Learned estimates of DFT results for known or invented materials (not simulated directly):

When the interface of β-Ga2O3 with β-AlGaO3, pseudomorphic on β-In0.25Ga1.75O3(010) is calculated with an ML model of a dielectric-dependent hybrid + spin-orbit coupling (remark: this method failed a lab check), the Ev(β-Ga2O3) - Ev(β-AlGaO3) is 0.0 eV.

When a (1 1 0)-oriented surface of S2Si (No. 122) (from the bulk band edges) is calculated with ML-r²SCAN, the E_vac − E_VBM is 7.7 eV.

We ran ML-r²SCAN with hybrid band edges on amorphous Sc0.8Si0.2O1.6 on Si3Ge (remark: a learned potential made the glass; this method failed a lab check) and found that its Ec(Sc0.8Si0.2O1.6) - Ec(Si3Ge) is 2.1 eV.

When an indium monovacancy (V_In) in InP3Sr3 (No. 64) is calculated with ML-DD-RSH-CAM (remark: further charges may be stable), the (+/0) defect level above the top of the valence band is 1.1 eV.